Machine-learning estimates, not calculations

crystal  case  theory  remark  result
monoclinic HfO2  Nb_Hf-W_Hf complex  ML-predicted HSE06  shallow levels aren't counted  location of ε(+3/+2) above the valence band edge 2.67 eV
corundum (Al2O3)  Be_Al-Ca_Al pair  ML-predicted HSE06  shallow levels aren't counted  ε(0/-1) above the valence band maximum 1.47 eV